ML-r²SCAN gives amorphous Si71Sr29 oxynitride with 43% N (remark: a learned potential made the glass) a static relative permittivity εr of 9.1.

ML-r²SCAN predicts that amorphous tantalum silicon yttrium oxynitride (Si/(Ta+Si+Y) = 0.4, Y/(Ta+Si+Y) = 0.15, N/(N+O) = 0.26) (remark: a learned potential made the glass) has an estimated E_gap (incl. tail states) of 2.78 eV.

ML-r2SCAN+rVV10 predicts that amorphous Hf0.83Al0.09Si0.08O1.95 (remark: a learned potential made the glass) has a density ρ of 8.51 g/cm3.

ML-r²SCAN predicts that an InBi/GaN (000-1) Schottky contact has a specific interface energy γi of 1.38 J/m^2.